Machine-learning estimates, not calculations

Calculations on the nitrogen–tin complex (N_{i}–Sn_{Si}) in α-quartz silica (P3221, no. 154) with ML-predicted DFT-HSE06 (remark: shallow levels aren't counted) yield a transition level above valence band (+1/0) of 2.58 eV.

With estimated DFT-HSE06, we obtain for the tungsten–beryllium complex (WHf–BeHf) in m-hafnium oxide (remark: shallow levels aren't counted) a transition level above valence band (-1/-2) of 4.08 eV.